{"formula": "Rb2CaV2O7", "sg": "P-42_1m, no. 113", "xc": "ML-r2SCAN+U", "remark": "without LO-TO splitting", "maximum zone-center phonon frequency (no LO-TO splitting) [cm⁻¹]": 958}
{"formula": "Rb4FeO4", "sg": "P-1", "xc": "ML-r2SCAN+U", "remark": "without LO-TO splitting", "maximum zone-center phonon frequency (no LO-TO splitting) [cm⁻¹]": 671}
{"formula": "RbPuO(AsO4)", "sg": "C2/c, no. 15", "xc": "ML-r²SCAN", "remark": "without LO-TO splitting", "maximum zone-center phonon frequency (no LO-TO splitting) [cm⁻¹]": 855}
{"formula": "CsYb3F10", "sg": "Pmma, no. 51", "xc": "ML-r²SCAN", "remark": "without LO-TO splitting", "maximum zone-center phonon frequency (no LO-TO splitting) [cm⁻¹]": 512}
{"formula": "C10H8N2O", "sg": "P-1", "xc": "ML-r²SCAN", "remark": "without LO-TO splitting", "maximum zone-center phonon frequency (no LO-TO splitting) [cm⁻¹]": 3241}
{"formula": "BiCuNi2O8", "sg": "P1, no. 1", "xc": "ML-r²SCAN", "remark": "without LO-TO splitting", "maximum zone-center phonon frequency (no LO-TO splitting) [cm⁻¹]": 814}
{"formula": "LaRhGeO", "sg": "P4/nmm", "xc": "ML-r²SCAN", "remark": "without LO-TO splitting", "maximum zone-center phonon frequency (no LO-TO splitting) [cm⁻¹]": 426}
{"formula": "AuSiH6", "sg": "P-1, no. 2", "xc": "ML-r2SCAN+rVV10", "remark": "without LO-TO splitting", "maximum zone-center phonon frequency (no LO-TO splitting) [cm⁻¹]": 2698}
{"formula": "lithium orthoniobate", "sg": "I-42m, no. 121", "xc": "ML-r2SCAN0", "remark": "without LO-TO splitting", "maximum zone-center phonon frequency (no LO-TO splitting) [cm⁻¹]": 826}
{"formula": "Rb3Ni(NO3)Cl4", "sg": "Pnma, no. 62", "xc": "ML-r2SCAN+U", "remark": "without LO-TO splitting", "maximum zone-center phonon frequency (no LO-TO splitting) [cm⁻¹]": 1509}
{"formula": "Mg3ZnO4", "sg": "P63/mmc", "xc": "ML-r²SCAN", "remark": "without LO-TO splitting", "maximum zone-center phonon frequency (no LO-TO splitting) [cm⁻¹]": 648}
{"formula": "cubic zinc peroxide", "xc": "ML-r²SCAN", "remark": "without LO-TO splitting", "maximum zone-center phonon frequency (no LO-TO splitting) [cm⁻¹]": 888}
{"formula": "Mg4Zr2Zn6Au3", "sg": "Pm", "xc": "ML-r²SCAN", "remark": "without LO-TO splitting", "maximum zone-center phonon frequency (no LO-TO splitting) [cm⁻¹]": 261}
{"formula": "Ac2Ti2O7", "sg": "Fd-3m, no. 227", "xc": "ML-r2SCAN+U", "remark": "without LO-TO splitting", "maximum zone-center phonon frequency (no LO-TO splitting) [cm⁻¹]": 732}
{"formula": "Si16Te3Se3S9N", "sg": "Pm, no. 6", "xc": "ML-r2SCAN+rVV10", "remark": "without LO-TO splitting", "maximum zone-center phonon frequency (no LO-TO splitting) [cm⁻¹]": 756}
{"formula": "Cs2LaYS2O2", "sg": "P3_1, no. 144", "xc": "ML-r²SCAN", "remark": "without LO-TO splitting", "maximum zone-center phonon frequency (no LO-TO splitting) [cm⁻¹]": 481}
{"formula": "CdInF5", "sg": "C2/c, no. 15", "xc": "ML-r²SCAN", "remark": "without LO-TO splitting", "maximum zone-center phonon frequency (no LO-TO splitting) [cm⁻¹]": 564}
{"formula": "potassium tantalate", "sg": "Pm-3m, no. 221", "xc": "ML-r2SCAN+U", "remark": "without LO-TO splitting", "maximum zone-center phonon frequency (no LO-TO splitting) [cm⁻¹]": 509}
{"formula": "SrY2PtO5", "sg": "P4/mbm, no. 127", "xc": "ML-r²SCAN", "remark": "without LO-TO splitting", "maximum zone-center phonon frequency (no LO-TO splitting) [cm⁻¹]": 751}
{"formula": "Ca2NiMoO6", "sg": "I4/m, no. 87", "xc": "ML-r2SCAN+U", "remark": "without LO-TO splitting", "maximum zone-center phonon frequency (no LO-TO splitting) [cm⁻¹]": 812}
{"formula": "YAg3OBr4", "sg": "Cm, no. 8", "xc": "ML-r²SCAN", "remark": "without LO-TO splitting", "maximum zone-center phonon frequency (no LO-TO splitting) [cm⁻¹]": 545}
{"formula": "In2AlSb3", "sg": "Imm2", "xc": "ML-r2SCAN+rVV10", "remark": "without LO-TO splitting", "maximum zone-center phonon frequency (no LO-TO splitting) [cm⁻¹]": 305}
{"formula": "Ag2MnSe3S", "sg": "P63/mmc", "xc": "ML-r²SCAN", "remark": "without LO-TO splitting", "maximum zone-center phonon frequency (no LO-TO splitting) [cm⁻¹]": 326}
{"formula": "K2AcF5", "sg": "Cmcm", "xc": "ML-r²SCAN", "remark": "without LO-TO splitting", "maximum zone-center phonon frequency (no LO-TO splitting) [cm⁻¹]": 409}